Estimated by a model fitted to DFT

magnesium tantalate (100) on top of sodium fluoride (100) by ML-estimated r²SCAN+rVV10 -> W$_{sep}$ 0.29 J/m^2
neodymium oxytelluride (103) on top of bismuth oxyselenide (103) by ML-estimated r²SCAN+rVV10 -> W$_{sep}$ 1.33 J/m^2
potassium magnesium hydride (100) on top of calcium fluoride (110) by ML-estimated r²SCAN+rVV10 -> W$_{sep}$ 0.56 J/m^2
calcium(111) on top of yttrium phosphide (100) by ML-estimated r²SCAN+rVV10 -> W$_{sep}$ 1.1 J/m^2
tantalum phosphide (101) on top of chromium dioxide (100) by ML-estimated r²SCAN+rVV10 -> W$_{sep}$ 2.41 J/m^2
yttrium dihydride (111) on top of cubic gallium nitride (110) by ML-estimated r²SCAN+rVV10 (remark: this method failed a lab check: work of separation) -> W$_{sep}$ 2.05 J/m^2
diplatinum silicide (101) on top of TaNi$_3$(010) by ML-estimated r²SCAN+rVV10 -> W$_{sep}$ 3.87 J/m^2
Fd-3m SrPd2(111) on Fd-3m ZrMo2(111) by ML-estimated r²SCAN+rVV10 -> W$_{sep}$ 3.75 J/m^2
cesium(110) on top of V$_6$C$_5$(0001) by ML-estimated r²SCAN+rVV10 -> W$_{sep}$ 1.07 J/m^2
Cmcm Hf3AlN(010) on Fm-3m YH2(111) by ML-estimated r²SCAN+rVV10 -> W$_{sep}$ 2.27 J/m^2
molybdenum(111) on top of LaRu$_2$(100) by ML-estimated r²SCAN+rVV10 -> W$_{sep}$ 4.33 J/m^2
NbRu(101) on top of hafnium nitride (100) by ML-estimated r²SCAN+rVV10 -> W$_{sep}$ 3.08 J/m^2